Estimates, from a fitted model

Table. ML-estimated bulk modulus [GPa].
BaSnTe is 32.7
LaCd2 is 47.6
Ca0.3Mg0.987Fe0.01Mn0.002C2.701O6 is 67
Na2RuS4 is 26.8
orthorhombic KVH2Br2O9 (P2_12_12_1, #19) is 20.2
Fe2.3Ga0.7O4 is 185
CeGa2Si2 is 81
CeYO3 is 141
BaZrSe2O (I4/mcm) is 73
tetragonal TbBPt3 (P4mm, #99) is 185
AsSe2 is 17.0
K6Ba4Cu5P6O27 is 55
YRhO3 is 195
CrAs2 is 121
InYb1.4Ga5.6O12 is 174
monoclinic Dy2SCl4 (C2/c, #15) is 46.2
Zn0.9408Ca0.0192Cu0.03Sr0.01CO3 is 121
Nd3Al3CoO10 is 188
Ti0.9Mn0.1 is 108
cubic V0.8Cr0.2 (Im-3m, #229) is 168
KCaPO4 is 62
Pr4Mn2P5 is 82
Ni(GaH4)2 is 15.3
Ga2GeO4F2 is 129